Surrogate-model predictions

| Formula | Functional | Work of separation W_sep [J/m²] |
|---|---|---|
| P6₃/mmc Zr(0001)/Pm-3m PrMg(111) junction | ML-r²SCAN+rVV10 | 2.51 |